Formula	Symmetry	Theory	Predicted bandgap energy [eV]
CuSc2O3(TeO3)	Pca21, #29	ML-r2SCAN+rVV10	1.11
LaBe2InSi4As6	P-1, #2	ML-DFT (r2SCAN)	0.49
Mn2IrAu	P4/mmm	ML-DFT (r2SCAN)	0.00
ordered Mg0.8Hg0.2O	Pm, #6	ML-DFT (r2SCAN)	1.08